Within ML-HSE06 hybrid DFT, a Ga substitutional on Sn in CaPbSnSe3 (P3m1, no. 156) (remark: further charges may be stable) is found to have a transition level above valence band (0/-1) of 0.16 eV.
A Cl interstitial defect in KAl2ZnGeAs3 (P2_1/c, no. 14) was studied in an ML model of the study of a defect (r2SCAN+rVV10, against HSE06's band edges) (remark: further charges may be stable), where its defect's formation energy in mid-gap, under the growth that favours it equals 2.34 eV.
TbAs (P6_3/mmc, no. 194) was studied in ML-r2SCAN meta-GGA, where its bulk modulus equals 80 GPa.
Within ML-r2SCAN with HSE06's shift, amorphous Al74Pb26 oxide (remark: a learned potential made the glass; this method failed a lab check) is found to have an estimated Tauc gap of 3.87 eV.
Within ML-r2SCAN meta-GGA, Ga as a dilute alloying solute in Au (Fm-3m, no. 225) is found to have a heat of solution from its element of -0.22 eV.
SrZn3O4 (Amm2) was studied in ML-HSE06 hybrid DFT, where its electronic permittivity equals 3.66.
Antisite Al on the Ga sublattice in Ga2AlSb3 (I-4m2, no. 119) (in the growth that favours it most) was studied in ML-r2SCAN+rVV10 with HSE06 band edges (remark: further charges may be stable), where its formation energy with Fermi level in mid gap equals 0.02 eV.
Within ML-HSE06 hybrid DFT, RbDy(SO4)2 (Pnna, no. 52) (remark: 4f levels left out) is found to have an estimated band gap of 7.83 eV.
Sn on N's site in MgSnN2 (Pna21) was studied in ML-DD-RSH-CAM (remark: further charges may be stable), where its transition level above valence band (+1/0) equals 1.94 eV.
Within ML-HSE06 hybrid DFT, Se49Ge28Ga16Si7 glass (remark: a learned potential made the glass) is found to have an estimated gap without tail states of 2.00 eV.
Within an ML model of a learned potential, Te0.67Al0.21Ta0.12O1.62N0.22 glass is found to have a density of 4.75 g/cm³.
InRhI6 (P3) was studied in ML-r2SCAN+rVV10, where its hole mass equals 2.18 m_e.
Sc9Ga3O2 (P-3m1, no. 164) was studied in ML-r2SCAN meta-GGA, where its plasma frequency equals 2.22 eV.
Within ML-r2SCAN+rVV10, Cs2PtCl6 (111) (Fm-3m, no. 225) (from the bulk band edges) is found to have an ionization energy of 6.81 eV.
Within ML-r2SCAN meta-GGA, the interchange of one Ga atom and one Zn atom in Ca3ZnGa (C2/m, no. 12) (charge: 0) is found to have an energy to exchange two nearby atoms of 0.00 eV.
Within ML-r2SCAN meta-GGA, Ca2ORh3Si4 (P-4m2) is found to have an energy of formation of -1.18 eV/atom.
a WB2/Ge (111) Schottky contact was studied in ML-r2SCAN with HSE06 band edges (remark: this method failed a lab check), where its electron barrier equals 0.66 eV.
Zn3Os on top of a-HfSiO4, with 4.5 O/nm² at the interface was studied in ML-r2SCAN meta-GGA (remark: a learned potential made the glass; this method failed a lab check), where its effective work function equals 4.75 eV.
HfO2-La2O3-GeO2 glass (19.7 mol% GeO2 and 15.6 mol% La2O3, balance HfO2) was studied in ML-r2SCAN+rVV10 (remark: a learned potential made the glass), where its formation energy equals -3.43 eV/atom.
Within ML-HSE06 with spin–orbit coupling, In0.125Al0.6875Ga0.1875As/ZnSe on In0.8125Ga0.1875P(001) (remark: this method failed a lab check) is found to have a hole barrier from the first layer into the second of 0.53 eV.
HfO2-doped WO3 glass (13 mol% HfO2) was studied in ML-r2SCAN+rVV10 (remark: a learned potential made the glass), where its formation energy equals -2.39 eV/atom.
Within ML-r2SCAN meta-GGA, Y2SnRh (Pm-3m, no. 221) is found to have a bulk modulus of 86 GPa.
Within ML-r2SCAN+rVV10 with HSE06 band edges, Se on As's site in Ba2GeAs4S10 (P42/mbc) (remark: further charges may be stable) is found to have a transition level above valence band (+1/0) of 1.09 eV.
LaV3S9 (C2221) was studied in ML-r2SCAN meta-GGA, where its hole mass equals 1.84 m_e.
Ta66Ni20Sn14 glass was studied in ML-r2SCAN meta-GGA (remark: a learned potential made the glass), where its density equals 14.27 g/cm³.
Within ML-r2SCAN meta-GGA, SiO2-doped BaO glass (15 mol% SiO2) (remark: a learned potential made the glass) is found to have a static dielectric constant of 16.7.
Within ML-r2SCAN meta-GGA, a CrSi/H-terminated diamond (111) Schottky contact is found to have an interface energy of 1.25 J/m².
Within ML-r2SCAN+rVV10, Cu (111) deposited on CaWO4 (112) (remark: this method failed a lab check) is found to have a work of separation of 0.65 J/m².
Within ML-r2SCAN meta-GGA, Ru as a dilute alloying solute in beta-Ti is found to have a heat of solution from its element of -1.13 eV.
Within ML-r2SCAN meta-GGA, TiNi2Si2 (001) (I4/mmm, no. 139) is found to have a surface energy of 2.11 J/m2.
Within ML-r2SCAN+rVV10 with HSE06 band edges, WSe2 (0001) (P6_3/mmc) grown on TaON (100) (P2_1/c) is found to have a valence offset (film less substrate) of 2.43 eV.
ZnNb6S8 (P-3, no. 147) was studied in ML-r2SCAN meta-GGA, where its phonon-limited resistivity at 300 K equals 209 μΩ cm.